Rough figures, taken from calculations and perturbed at random

We ran approximate HSE06 on substitutional chlorine on the sulfur sublattice next to tantalum in place of one molybdenum atom in molybdenite (MoS2) (space group P63/mmc) and found that its transition level above valence band (0/-1) is 1.22 eV.
When a nearest-neighbor pair of a V_La vacancy and Si in place of one Al atom in rhombohedral LaAlO3 is calculated with approximate HSE06, the -1/-2 level relative to the VBM is 0.95 eV.
When In on Hf's site next to Sr on Hf's site in monoclinic HfO2 (space group P21/c) is calculated with approximate HSE06 (remark: the host may rearrange around In_Hf–Sr_Hf(0); the host may rearrange around In_Hf–Sr_Hf(-1)), the ε(0/-1) above the valence band maximum is 0.68 eV.
When one Al atom in place of a host Si atom in the first coordination shell of P on the Si sublattice in ZrSiO4 (space group I41/amd) is calculated with approximate HSE06, the ε(+1/0) above the valence band maximum is 0.08 eV.
We ran approximate HSE06 on substitutional Li on the Ga sublattice paired with a F atom at an interstitial site in wurtzite GaN (remark: Li_Ga–F_i can rearrange into a lower defect) and found that its thermodynamic -2/-3 level above the valence band is 2.64 eV.
When a complex of nitrogen in place of one oxygen atom and titanium substituting for hafnium in hafnon, HfSiO4 is calculated with approximate HSE06, the ε(-1/-2) − E_V is 4.93 eV.
When the O vacancy paired with one As atom in place of a host Si atom at nearest-neighbour distance in quartz (SiO2) (space group P3221) is calculated with approximate HSE06 (remark: the host may rearrange around As_Si–v_O(+1)), the +1/0 ionization level above the VBM is 4.6 eV.
When a nearest-neighbor pair of substitutional nitrogen on the oxygen sublattice and a N_O substitution in orthorhombic Si2N2O is calculated with approximate HSE06, the position of the 0/-2 level above the VBM is 2.6 eV.